1. tetragonal ordered YGa0.8In0.2 [P4/mmm]: ML-DFT-r2SCAN C12 56 GPa
2. SrZn15Si16As16P16 [P-1]: ML-r2SCANh V/N 20.6 Å³/atom
3. Ba7CaPb2O12 [P-6m2]: ML-DFT-r2SCAN centroid of the phonon DOS 219 cm^-1
4. rhombohedral rubidium cadmium phosphide (Rb4CdP2) [R-3m]: ML-r2SCAN+rVV10 C12 10 GPa
5. trigonal hafnium sulfide (HfS2) [P-3m1], C_S: ML-DD-RSH-CAM (remark: further charges may be stable) charge-state transition level (0/−) under the CBM 1.25 eV
6. Mg5Ga2Sn [Immm]: ML-DFT-r2SCAN ε2^inter(5 eV) 2.04
7. tetragonal Hf-Ti-Ir compound Hf5Ti4Ir4 [I4/m]: ML-DFT-r2SCAN CIELAB lightness L* 76.9
8. orthorhombic Mg-Zn-Ag-Pt compound Mg5Zn2Ag4Pt [Immm]: ML-DFT-r2SCAN ε2^inter(1 eV) 30.8
9. CuSiS2 [R-3m]: ML-DFT-r2SCAN (remark: probably metallic, and in good metals electrons carry most of the heat) glass limit of κ_lat 0.94 W/m-K
10. PtAs2O4 [P21/c]: ML-r2SCAN shifted to the HSE06 gap Abbe no. 17.5
11. orthorhombic La-Rh-Ga compound La3RhGa3 [Imm2]: ML-DFT-r2SCAN C44 17.0 GPa
12. trigonal Ho3Pb3SbSi2O14 [P321]: ML-DFT-HSE06 (remark: 4f levels left out) predicted energy gap including spin-orbit interaction 4.11 eV
13. amorphous Ti89La11 oxide: ML-r2SCAN+rVV10 (remark: a learned potential made the glass) mean cation coordination number 5.94
14. Ca3Zr2Si4 [C2/m]: ML-DFT-r2SCAN reflectivity for light of wavelength 650 nm 45.2 %
15. Y2Nb3V3O18 [P21]: ML-DFT-r2SCAN C44 40.8 GPa
16. triclinic thallium potassium titanium bromide (TlK2TiBr6) [P1]: ML-r2SCAN+U+rVV10 magnetic moment 0.095 μB per atom
17. CaMn3Si2O8 [Pmn21]: ML-r2SCAN+U maximum integrated spin magnetization within an atomic sphere 4.22 Bohr magnetons
18. hexagonal Ag-Ru-Pd-Sn compound Ag3Ru2PdSn3 [P-62m]: ML-DFT-r2SCAN smallest principal Drude plasma energy ħω_p 3.28 eV
19. VCe2InO [P2]: ML-r2SCAN+rVV10 N(EF) 0.78 per eV per atom
20. TiTe2(0001) on top of MnPt(110): ML-r2SCAN+rVV10 shortest interatomic distance across the interface 2.65 Å
21. monoclinic gold sulfide (AuS2) [C2/m]: ML-DFT-r2SCAN C66 8.7 GPa
22. orthorhombic scandium tantalum niobium oxide (ScTaNbO6) [Pccn]: ML-r2SCAN shifted to the HSE06 gap+SOC maximum theoretical PV efficiency for a 0.5-micrometer-thick absorber (direct absorption only) 25.5 %
23. rhombohedral lanthanum palladium silicide (La2Pd6Si) [R-3m]: ML-DFT-r2SCAN reflectivity for light of wavelength 450 nm 48.0 %
24. tetragonal PF5 [I4/m]: ML-r2SCAN+rVV10 longitudinal sound velocity 3.55 km/s
25. Ce2(TiN2)N2 [P312]: ML-DFT-r2SCAN highest LO phonon frequency at Γ 719 cm^-1
26. triclinic Na3InN6O18 [P-1]: ML-DFT-HSE06 predicted lowest direct energy gap with spin–orbit effects 5.20 eV
27. triclinic Ir4Ga12CrY2N [P1]: ML-DFT-r2SCAN volume-normalized absorption cross section of a small nanosphere in water (700–1350 nm) 4.46 μm²/μm³
28. Ta2NiSi [P4mm]: ML-DFT-r2SCAN mean sound speed 3.04 km/s
29. orthorhombic Ca2BeC3O9 [Fmm2]: ML-DFT-r2SCAN vib. free energy (200 K) 101.8 meV per atom
30. tetragonal potassium copper aluminum selenide (KCuAl2Se4) [I-42m]: ML-DFT-r2SCAN highest longitudinal piezoelectric coefficient g 20 mV m/N
31. orthorhombic lanthanum indium selenide (LaIn2Se4) [Cmcm]: ML-DFT-r2SCAN max. plasma freq. 3.36 eV
32. orthorhombic Mn-Pt-Au compound Mn2Pt5Au [Cmcm]: ML-DFT-r2SCAN C33 287 GPa